Cs2Y2PaSe6 (space group P1) was studied in ML-r2SCAN and r2SCAN+rVV10, where its electronic dielectric constant equals 4.85.
Within ML-HSE06, Sr3Al2O6 (space group P1) is found to have an electronic dielectric constant of 2.90.
PrSc3S6 (space group P3) was studied in ML-r2SCAN, where its electronic dielectric constant equals 7.41.
Within ML-r2SCAN and r2SCAN+rVV10, NaTlF4 (space group P3) is found to have an electronic dielectric constant of 2.78.
Ca2SmVO6 (space group P2_1/c) was studied in ML-r2SCAN, where its electronic dielectric constant equals 5.45.
Within ML-r2SCAN, AgMgYF6 (space group P-31c) is found to have an electronic dielectric constant of 2.21.
Within ML-HSE06, Ba2Ti2TeSeO12 (space group P312) is found to have an electronic dielectric constant of 3.59.
Within ML-r2SCAN, NaMgInSe3 (space group C222_1) is found to have a r2SCAN high-frequency relative permittivity of 4.81.
Within ML-HSE06, Li3AlS2 (space group P-3m1) is found to have an electronic dielectric constant of 5.77.
Within ML-HSE06, on the structure from r2SCAN+U, FeTaO4 (space group I4/mmm) is found to have an electronic dielectric constant of 5.07.
half-Heusler DyPtSb was studied in ML-r2SCAN, where its electronic dielectric constant equals 17.5.
Within ML-r2SCAN and r2SCAN+rVV10, Fr2ZrSe3 (space group Cmcm) is found to have an electronic dielectric constant of 4.86.
Within ML-r2SCAN and r2SCAN+rVV10, C6H4ClIO2S (space group P21/c) is found to have an electronic dielectric constant of 3.21.
LiYO2 (space group P2_1/c) was studied in ML-r2SCAN, where its r2SCAN high-frequency relative permittivity equals 3.42.
SbO2 (space group P21/c) was studied in ML-HSE06, where its electronic dielectric constant equals 4.72.
Al4Zn5Ga2Ge2TeSe15 (space group C2/c) was studied in ML-r2SCAN, where its r2SCAN high-frequency relative permittivity equals 6.95.
LiMgY3N4 (space group I222) was studied in ML-r2SCAN, where its r2SCAN high-frequency relative permittivity equals 7.00.
SbTeCl (space group F-43m) was studied in ML-r2SCAN, where its r2SCAN high-frequency relative permittivity equals 9.6.
Within ML-HSE06, La3CuO5 (space group P21/c) is found to have an electronic dielectric constant of 4.31.
Within ML-r2SCAN, BaSr2In2O6 (space group I4/mmm) is found to have an electronic dielectric constant of 3.99.
MnSe2O5 (space group Pbcn) was studied in ML-r2SCAN+U and HSE06, where its electronic dielectric constant equals 3.49.
Al15C8SbS8 (space group C2) was studied in ML-r2SCAN and r2SCAN+rVV10, where its electronic dielectric constant equals 7.02.
MnSi2PSe6 (space group P1) was studied in ML-r2SCAN, where its r2SCAN high-frequency relative permittivity equals 7.90.
RbNa2AgO2 (space group P321) was studied in ML-r2SCAN, where its electronic dielectric constant equals 3.33.